1. NbSn2Zn (Pmmm): ML-DFT-r2SCAN interband imaginary permittivity ε″ at 0.75 eV 31.9
2. MgHfInB3 (R-3m): ML-DFT-r2SCAN interband imaginary permittivity ε″ at 0.75 eV 33.3
3. Y3RuRh2 (R-3): ML-DFT-r2SCAN interband imaginary permittivity ε″ at 0.75 eV 47.4
4. SrPt3Ga2 (P6/mmm): ML-DFT-r2SCAN interband imaginary permittivity ε″ at 0.75 eV 34.9
5. Ga5Ge2Bi (R-3m): ML-DFT-r2SCAN interband imaginary permittivity ε″ at 0.75 eV 55
6. Mg3Co4P4 (Immm): ML-DFT-r2SCAN interband imaginary permittivity ε″ at 0.75 eV 25.9
7. SrCa2Mg27Zn9 (R3m): ML-DFT-r2SCAN interband imaginary permittivity ε″ at 0.75 eV 95
8. WRh14Ag (P4/mmm): ML-DFT-r2SCAN interband imaginary permittivity ε″ at 0.75 eV 130
9. Y3NiPt3 (Imm2): ML-DFT-r2SCAN interband imaginary permittivity ε″ at 0.75 eV 42.7
10. YSn5Ga7 (Imm2): ML-DFT-r2SCAN interband imaginary permittivity ε″ at 0.75 eV 133
11. Ca2Ir2HfSi (P4mm): ML-DFT-r2SCAN interband imaginary permittivity ε″ at 0.75 eV 13.5
12. Mg6Zn6Sn2PtRh (P-1): ML-DFT-r2SCAN interband imaginary permittivity ε″ at 0.75 eV 63
13. LaMgPdGa (R3m): ML-DFT-r2SCAN interband imaginary permittivity ε″ at 0.75 eV 43.3
14. Mg5Mn9Al6Ga8Sn (R-3m): ML-DFT-r2SCAN interband imaginary permittivity ε″ at 0.75 eV 57
15. CaSr2LaBi4 (P2/m): ML-DFT-r2SCAN interband imaginary permittivity ε″ at 0.75 eV 15.3
16. Sc2Mg4GaAl (P-3m1): ML-DFT-r2SCAN interband imaginary permittivity ε″ at 0.75 eV 44.2
17. Co2SiB2 (Cmmm): ML-DFT-r2SCAN interband imaginary permittivity ε″ at 0.75 eV 28.7
18. Sc4MgRu (P4/mmm): ML-DFT-r2SCAN interband imaginary permittivity ε″ at 0.75 eV 44.8
19. Mg6Ti3Mn4Al19Ge3 (Pmmm): ML-DFT-r2SCAN interband imaginary permittivity ε″ at 0.75 eV 45.5
20. ScNb3Al2Pt14 (R3m): ML-DFT-r2SCAN interband imaginary permittivity ε″ at 0.75 eV 41.9
21. Tb3Ni13B2 (P6/mmm): ML-DFT-r2SCAN interband imaginary permittivity ε″ at 0.75 eV 66
22. Hf12Bi2P4Ir2Pd (P4/mmm): ML-DFT-r2SCAN interband imaginary permittivity ε″ at 0.75 eV 41.7
23. Zr6IrP2 (P-62m): ML-DFT-r2SCAN interband imaginary permittivity ε″ at 0.75 eV 46.4
24. YMg5Sn6 (C2/m): ML-DFT-r2SCAN interband imaginary permittivity ε″ at 0.75 eV 55
25. Mg6AlCo5 (Immm): ML-DFT-r2SCAN interband imaginary permittivity ε″ at 0.75 eV 39.7
26. Rh3B (Cmcm): ML-DFT-r2SCAN interband imaginary permittivity ε″ at 0.75 eV 88
27. ScAu3In2 (P63/mmc): ML-DFT-r2SCAN interband imaginary permittivity ε″ at 0.75 eV 70
28. Pd3In (Pm-3m): ML-DFT-r2SCAN interband imaginary permittivity ε″ at 0.75 eV 22.7
29. Sr4Co (Cmme): ML-DFT-r2SCAN interband imaginary permittivity ε″ at 0.75 eV 36.4
30. W3Zn3C (Fd-3m): ML-DFT-r2SCAN interband imaginary permittivity ε″ at 0.75 eV 47.7
31. Y3NbN4 (P31m): ML-DFT-r2SCAN interband imaginary permittivity ε″ at 0.75 eV 20.5
32. RhIrNi (Pmmn): ML-DFT-r2SCAN interband imaginary permittivity ε″ at 0.75 eV 137